Machine-learning estimates, not calculations

Task: estimate the surrogate r2SCAN+rVV10 result for a film of YZn(100) on PdCoO2(0001).
Answer: separation work 6.17 J m⁻²

Q: What does surrogate r2SCAN+rVV10 give for a film of WP2(010) on HoMg(100)?
A: The separation work is 3.52 J m⁻².